Calculated results with some random noise added

Task: estimate the approximate HSE06 result for Lu on the Hf sublattice immediately neighbouring F on the O sublattice in monoclinic HfO2.
Answer: 0/-1 level relative to the VBM 5.27 eV

Task: estimate the approximate HSE06 result for C in place of one Al atom next to C on the O site in α-Al2O3 (remark: a level of C_Al–C_O may be missing).
Answer: location of ε(-1/-3) above the valence band edge 6.19 eV